At the ML-r²SCAN+rVV10 level, bilayer CaHI (remark: this method failed a lab check) shows a reversible work of separation per unit interface area of 0.229 J m⁻².
At the ML-r²SCAN+rVV10 level, BL Ca2FeO3Br (remark: this method failed a lab check) shows a reversible work of separation per unit interface area of 0.308 J m⁻².
According to ML-r²SCAN+rVV10, BL Ga2Se3 (remark: this method failed a lab check) has a reversible work of separation per unit interface area of 0.261 J m⁻².
According to ML-r²SCAN+rVV10, bilayer TaFeTe4 (remark: this method failed a lab check) has a reversible work of separation per unit interface area of 0.360 J m⁻².
At the ML-r²SCAN+rVV10 level, bilayer Zr2SiAsSe2 (remark: this method failed a lab check) shows a reversible work of separation per unit interface area of 0.417 J m⁻².
At the ML-r²SCAN+rVV10 level, BL NbCrS5 (remark: this method failed a lab check) shows a reversible work of separation per unit interface area of 0.380 J m⁻².
According to ML-r²SCAN+rVV10, BL NiBr(OH) (remark: this method failed a lab check) has a reversible work of separation per unit interface area of 0.400 J m⁻².
According to ML-r²SCAN+rVV10, BL Nb2Te (remark: this method failed a lab check) has a reversible work of separation per unit interface area of 0.520 J m⁻².
According to ML-r²SCAN+rVV10, BL TaCoTe4 (remark: this method failed a lab check) has a reversible work of separation per unit interface area of 0.357 J m⁻².
According to ML-r²SCAN+rVV10, BL CaO2 (remark: this method failed a lab check) has a reversible work of separation per unit interface area of 0.392 J m⁻².
According to ML-r²SCAN+rVV10, BL AcTe2Se (remark: this method failed a lab check) has a reversible work of separation per unit interface area of 0.361 J m⁻².
According to ML-r²SCAN+rVV10, BL Ga2Te5 (remark: this method failed a lab check) has a reversible work of separation per unit interface area of 0.280 J m⁻².
At the ML-r²SCAN+rVV10 level, BL AlSCl (remark: this method failed a lab check) shows a reversible work of separation per unit interface area of 0.186 J m⁻².
According to ML-r²SCAN+rVV10, BL MgZnO2 (remark: this method failed a lab check) has a reversible work of separation per unit interface area of 0.378 J m⁻².
At the ML-r²SCAN+rVV10 level, BL HgBi2S4 (remark: this method failed a lab check) shows a reversible work of separation per unit interface area of 0.501 J m⁻².
According to ML-r²SCAN+rVV10, bilayer AlSe (remark: this method failed a lab check) has a reversible work of separation per unit interface area of 0.224 J m⁻².